Estimated by a model fitted to DFT

Task: estimate the estimated HSE06 result for the 1NN complex of an extra Co atom between lattice sites with one Si atom in place of a host Sn atom in tetragonal SnO (remark: shallow levels aren't counted).
Answer: transition level for +2/+1 relative to the VBM 0.47 eV

Task: estimate the estimated HSE06 result for a single Mn interstitial paired with a single Bi atom replacing Si at nearest-neighbour distance in c-Si (remark: shallow levels aren't counted).
Answer: (+2/+1) level measured from the valence band maximum 0.63 eV

Task: estimate the surrogate HSE06 result for a single As atom replacing C as a nearest neighbour of a single C atom replacing Si in 4H-SiC [P63mc].
Answer: complex binding energy for total charge -1 1.47 eV

Q: What does ML-HSE06 give for one Sr atom in place of a host La atom in the first coordination shell of substitutional Be on the Al site in rhombohedral LaAlO3 (remark: shallow levels aren't counted)?
A: The +1/0 thermodynamic level (from VBM) is 0.43 eV.

Q: What does estimated HSE06 give for the 1NN complex of the Si-on-O substitution with Mg occupying one Hf site in monoclinic HfO2?
A: The binding energy (positive if they attract) (Mg_Hf(-2) + Si_O(+6) → Mg_Hf–Si_O(+4)) is 4.28 eV.

Q: What does surrogate HSE06 give for a Zr_Ga substitution paired with a N_i interstitial in wurtzite GaN?
A: The fixed-charge binding energy (q = 0) is 1.51 eV.

Task: estimate the ML-predicted HSE06 result for the F_i defect with a single Te atom replacing Ge as its nearest neighbour in diamond-cubic Ge [Fd-3m].
Answer: fixed-charge binding energy (q = +1) 0.79 eV

Q: What does ML-estimated HSE06 give for a Be atom occupying a B site next to F replacing a N atom in cubic BN?
A: The binding energy with pair and constituents neutral is 5.54 eV.

Task: estimate the surrogate HSE06 result for zirconium migration by the interstitial mechanism in WSe2 [P63/mmc] (bulk 2H, charge +1).
Answer: kinetic barrier to long-range diffusion 1.75 eV

Q: What does ML-r2SCAN give for F migration by the vacancy mechanism in ZnS [F-43m] (zinc-blende, on S's site, paired with a vacancy of S, charge +1)?
A: The migration barrier is 2.54 eV.

Task: estimate the estimated HSE06 result for a nearest-neighbor pair of Na on the Hf site and La substituting for Hf in HfZrO4 [Pc] (an ordered alloy) (remark: shallow levels aren't counted).
Answer: ε(-2/-4) − E_V 1.83 eV

Task: estimate the surrogate HSE06 result for Ti atom at an interstitial site in the 0 charge state in MgO [Fm-3m] (rock-salt).
Answer: diffusion barrier 1.03 eV

Task: estimate the ML-predicted HSE06 result for the 1NN complex of a vacant O site with the V_O defect in m-ZrO2.
Answer: binding energy at E_F = the conduction band's bottom 0.21 eV

Task: estimate the ML-HSE06 result for the Ge_Cu-Na_Cu pair in cuprite (Cu2O).
Answer: pair binding energy for a Fermi level at mid-gap 0.2 eV

Q: What does surrogate r2SCAN give for interstitial tin diffusion in Al2O3 [C2/m] (θ-phase, charge +2)?
A: The hopping barrier for long-range diffusion is 1.19 eV.

Task: estimate the surrogate HSE06 result for C in place of one As atom paired with a Lu_In substitution in In0.5Ga0.5As, with In and Ga in alternate (001) planes (the real alloy is mostly random).
Answer: fixed-charge binding energy (q = -1) 0.1 eV